# Values estimated by a neural network for possibly hypothetical materials (not first-principles results)

Formula  Functional  Remark  Estimated Tauc gap [eV]
amorphous As35Ge25S26Te14  ML-r²SCAN with HSE06's shift  a learned potential made the glass; this method failed a lab check  0.93
amorphous aluminum phosphorus oxynitride (Al0.82P0.18O0.893N0.525)  ML-r²SCAN with HSE06's shift  a learned potential made the glass; this method failed a lab check  4.92
a-Ta0.72Hf0.22La0.06O2.33  ML-r²SCAN with HSE06's shift  a learned potential made the glass; this method failed a lab check  4.76
amorphous titanium gallium aluminum oxynitride (Ti0.53Ga0.41Al0.06O1.373N0.261)  ML-r²SCAN with HSE06's shift  a learned potential made the glass; this method failed a lab check  3.64
a-Si0.51B0.41Ge0.08O1.79  ML-r²SCAN with HSE06's shift  a learned potential made the glass; this method failed a lab check  6.88
a-Te0.72Sn0.24Ge0.04  ML-r²SCAN with HSE06's shift  a learned potential made the glass; this method failed a lab check  0.30
amorphous aluminum yttrium lanthanum boron oxynitride (Al0.42Y0.28La0.17B0.13O0.797N0.468)  ML-r²SCAN with HSE06's shift  a learned potential made the glass; this method failed a lab check  4.00
amorphous Ta78Ge22 oxide  ML-r²SCAN with HSE06's shift  a learned potential made the glass; this method failed a lab check  4.80
amorphous Ti54Zr28Sc18 oxynitride with 23% N  ML-r²SCAN with HSE06's shift  a learned potential made the glass; this method failed a lab check  3.39
a-Hf0.41Si0.26Ti0.2Zn0.13O1.87  ML-r²SCAN with HSE06's shift  a learned potential made the glass; this method failed a lab check  4.42
a-Si0.61Ta0.28Sc0.07Al0.04O2.08  ML-r²SCAN with HSE06's shift  a learned potential made the glass; this method failed a lab check  5.28
amorphous TiO2-Al2O3 (molar ratio 81:19)  ML-r²SCAN with HSE06's shift  a learned potential made the glass; this method failed a lab check  4.10